TlRuBr$_{6}$ (C2/c) by ML-r2SCAN+rVV10 -> spacing between the uppermost valence band and the next one of like spin 0.012 eV